Machine-learning estimates, not calculations

A nearest-neighbor pair of an O interstitial and an extra, interstitial C atom in diamond was studied in surrogate HSE06, where its binding energy for C_i(0) + O_i(-2) → C_i–O_i(-2) equals 2.99 eV.
The Mn_i-Si_i pair in c-Si was studied in ML-HSE06, where its complex binding energy, Mn_i(+1) + Si_i(0) → Mn_i–Si_i(+1) equals 2.3 eV.
Within ML-predicted HSE06, Pt on the C sublattice directly beside the Ti_Si substitutional defect in 4H-SiC is found to have a binding energy (positive if they attract) (Pt_C(+3) + Ti_Si(0) → Pt_C–Ti_Si(+3)) of 0.9 eV.
Within ML-HSE06, a complex of a Mg atom occupying a Hf site and an extra, interstitial Fe atom in HfO2 in Pca21 is found to have a binding energy of the +1 complex of 2.18 eV.
Within ML-HSE06, the N-on-O substitution and a single Si atom replacing Be side by side in wurtzite BeO is found to have a E_B (neutral) of 4.9 eV.
Substitutional W on the Y site in the first coordination shell of the V_O defect in bixbyite Y2O3 was studied in estimated HSE06 (remark: shallow levels aren't counted), where its ε(-1/-3) − E_V equals 5.21 eV.
The 1NN complex of the Si monovacancy with B occupying one Si site in quartz (SiO2) in P3221 was studied in surrogate HSE06 (remark: shallow levels aren't counted), where its transition level above valence band (-3/-4) equals 6.03 eV.
Within estimated HSE06, a vacancy of O next to interstitial Li in β-Ga2O3 is found to have a binding energy (positive if they attract) (Fermi level at the conduction band's bottom) of 0.17 eV.
Within estimated HSE06, the nearest-neighbour configuration of Sb at a site normally held by Sn and an interstitial Cu atom in rutile SnO2 is found to have a charge-conserving binding energy for Sb_Sn(+1) + Cu_i(+2) → Sb_Sn–Cu_i(+3) of -0.8 eV.
Germanium substituting for zirconium next to substitutional antimony on the zirconium sublattice in monoclinic ZrO2 was studied in estimated HSE06 (remark: shallow levels aren't counted), where its +1/-1 thermodynamic level (from VBM) equals 3.52 eV.
A Cl atom occupying an As site paired with P substituting for Ga in zinc-blende GaAs in F-43m was studied in ML-HSE06, where its binding energy (positive if they attract) (Cl_As(+1) + P_Ga(0) → Cl_As–P_Ga(+1)) equals 1.34 eV.
The F_i-Mn_i complex in zinc-blende AlAs in F-43m was studied in ML-HSE06, where its charge-neutral pair binding energy equals 1.98 eV.
Y on the Zn sublattice next to In at a site normally held by Zn in zinc-blende ZnS was studied in ML-HSE06 (remark: shallow levels aren't counted), where its thermodynamic charge transition level (+2/+1) from the valence band equals 2.73 eV.
A complex of B replacing a Mg atom and an extra, interstitial Ni atom in MgO in Fm-3m was studied in ML-HSE06 (remark: shallow levels aren't counted), where its ε(+2/+1) − E_V equals 3.23 eV.
A Sc_B substitution paired with an arsenic vacancy in cubic BAs in F-43m was studied in estimated HSE06, where its energy released by the reaction Sc_B(0) + v_As(+1) → Sc_B–v_As(+1) equals 1.68 eV.
Within surrogate HSE06, the Cu interstitial immediately neighbouring a single As atom replacing In in zinc-blende InP (remark: shallow levels aren't counted) is found to have a transition level below conduction band (+3/+2) of 1.16 eV.
Within ML-estimated HSE06, a nearest-neighbor pair of sodium at a hafnium site and substitutional beryllium on the zirconium sublattice in HfZrO4 in Pc (an ordered alloy) is found to have a pair binding energy at total charge -3 of 0.96 eV.
Ba at a Mo site next to a S interstitial in 2H-MoS2 in P63/mmc was studied in ML-HSE06, where its charge-neutral pair binding energy equals 1.8 eV.
A nearest-neighbor pair of a Si_Cd substitution and S at a Te site in zinc-blende CdTe was studied in surrogate HSE06, where its energy gain upon S_Te(0) + Si_Cd(0) → S_Te–Si_Cd(0) equals 0.35 eV.
Within ML-predicted HSE06, the Nb interstitial carrying total charge +3 in SrTiO3 (tetragonal) is found to have a diffusion barrier of 1.97 eV.
Within ML-estimated HSE06, the P_O-V_In pair in bixbyite In2O3 in Ia-3 (remark: shallow levels aren't counted) is found to have a (+4/+2) level measured from the valence band maximum of 1.72 eV.
Within estimated HSE06, one N atom in place of a host Ga atom in the first coordination shell of the Li_i defect in wurtzite GaN is found to have a charge-conserving binding energy for N_Ga(+2) + Li_i(+1) → N_Ga–Li_i(+3) of -0.37 eV.
Within ML-HSE06, Lu migration by the interstitial mechanism in La2O3 in P-3m1 (hexagonal, charge +1) is found to have a migration enthalpy of 1.12 eV.
Within ML-predicted HSE06, the Mo_Zn-F_i complex in wurtzite ZnO is found to have an equilibrium binding energy at the conduction band's bottom of 0.81 eV.
Within estimated HSE06, Sr on Ce's site next to interstitial vanadium (V, which isn't a vacancy) in ceria (CeO2) in Fm-3m (remark: shallow levels aren't counted) is found to have a transition level above valence band (+3/+2) of 0.28 eV.
Within ML-estimated r2SCAN, the +1 state of interstitially diffusing Fe in Y3Al5O12 in Ia-3d (garnet) is found to have a diffusion barrier of 0.5 eV.
I on N's site next to Zn on Al's site in w-AlN was studied in ML-estimated HSE06 (remark: shallow levels aren't counted), where its transition level above valence band (+2/+1) equals 0.08 eV.
Within estimated HSE06, interstitial C next to interstitial H in Si2N2O in Cmc21 (remark: shallow levels aren't counted) is found to have a (0/-1) level measured from the valence band maximum of 3.46 eV.
Hf substituting for Al as a nearest neighbour of substitutional Ge on the Al site in rhombohedral LaAlO3 in R-3c was studied in ML-predicted HSE06, where its binding energy with the Fermi level at the conduction band's bottom equals 0.23 eV.
The nearest-neighbour configuration of Cu at an interstitial site and Ga substituting for O in alpha-Al2O3 was studied in ML-HSE06, where its pair binding energy at total charge +5 equals -1.39 eV.
Within surrogate HSE06, a nearest-neighbor pair of Sn in place of one Ga atom and a Mg_In substitution in In0.5Ga0.5As, with In and Ga in alternate (001) planes (the real alloy is mostly random) is found to have a binding energy (positive if they attract) (between neutral defects) of 0.89 eV.
The 1NN complex of Zr on the Si sublattice with substitutional P on the Si site in hafnon (HfSiO4) was studied in ML-estimated HSE06, where its binding energy for E_F pinned at the conduction band's bottom equals -0.96 eV.